These calculated values have been blurred a little, so none is exact

| Formula | Space group | System | Functional | Remark | Transition level above valence band (+5/+4) [eV] |
|---|---|---|---|---|---|
| monoclinic hafnia | No. 14 | N_O center | approximate HSE06 | N_O(+5) may not be converged | 0.31 |